largely disordered Au₃Re/amorphous Al₂O₃ gate stack by ML-r²SCAN (remark: a learned potential made the glass; this method failed a lab check) => EWF 4.95 eV
Be₃SiAs₂Te₂ in Cmm2, #35 by ML-r²SCAN => shear modulus G 52 GPa
InCsCl₂ in C2/m, #12 by ML-r2SCAN+rVV10 => effective hole mass 1.65 mₑ
Tl3Li3MnF8 in R-3m by ML-r2SCAN+U => formation energy -2.56 eV atom⁻¹